Surrogate-model predictions

[ML-estimated HSE06] monoclinic HfO2 (P21/c), Cu on Hf's site next to a vacancy of Hf (remark: shallow levels aren't counted): (4-/5-) thermodynamic transition level above the valence band edge = 2.48 eV